Machine-learning estimates, not calculations

a film of orthorhombic Mo$_2$C (010) on orthorhombic YFeO$_3$ (110) was studied in ML-estimated r2SCAN+rVV10 (remark: this method failed a lab check: work of separation), where its ideal work of separation (W$_{sep}$) equals 2.6 J m⁻². a film of cubic TaC (100) on cubic SrTl (110) was studied in ML-estimated r2SCAN+rVV10, where its ideal work of separation (W$_{sep}$) equals 1.3 J m⁻². Within ML-estimated r2SCAN+rVV10, Fddd Sc2S3(001) on Fd-3m Si(100) is found to have an ideal work of separation (W$_{sep}$) of 0.9 J m⁻². Within ML-estimated r2SCAN+rVV10, a film of α-Al (110) on cubic Pd$_3$Sn (110) is found to have an ideal work of separation (W$_{sep}$) of 4.5 J m⁻². Within ML-estimated r2SCAN+rVV10, Fm-3m NbN(100) on I4/mcm RbN3(001) (remark: this method failed a lab check: work of separation) is found to have an ideal work of separation (W$_{sep}$) of 0.7 J m⁻². a film of orthorhombic MoP$_2$ (010) on tetragonal CoPt (001) was studied in ML-estimated r2SCAN+rVV10, where its ideal work of separation (W$_{sep}$) equals 3.7 J m⁻². Within ML-estimated r2SCAN+rVV10, a film of cubic HfC (100) on cubic Ge (100) (remark: this method failed a lab check: work of separation) is found to have an ideal work of separation (W$_{sep}$) of 1.5 J m⁻². Within ML-estimated r2SCAN+rVV10, the Ce (001)/HfGeO$_4$ (001) (scheelite type) interface (remark: this method failed a lab check: a work of adhesion's change between two substrates) is found to have a separation work of 2.9 J m⁻². Within ML-estimated r2SCAN+rVV10, a film of tetragonal CuAlS$_2$ (101) on antifluorite Be$_2$C (111) is found to have an ideal work of separation (W$_{sep}$) of 0.7 J m⁻². HfGeO4(001) on Tl2PtCl6(111) was studied in ML-estimated r2SCAN+rVV10, where its ideal work of separation (W$_{sep}$) equals 0.3 J m⁻². a film of scheelite-type CaWO$_4$ (101) on loellingite FeAs$_2$ (001) was studied in ML-estimated r2SCAN+rVV10, where its ideal work of separation (W$_{sep}$) equals 0.8 J m⁻². a film of L21 Co$_2$FeGa (111) on hexagonal InN (10$\bar{1}$0) was studied in ML-estimated r2SCAN+rVV10 (remark: this method failed a lab check: work of separation), where its ideal work of separation (W$_{sep}$) equals 3 J m⁻².